Machine-learning estimates, not calculations

[ML-estimated HSE06] wurtzite GaN, substitutional Sn on the Ga site and the In-on-Ga substitution on neighbouring sites: Fermi-level-dependent binding energy at the valence band's top = -0.02 eV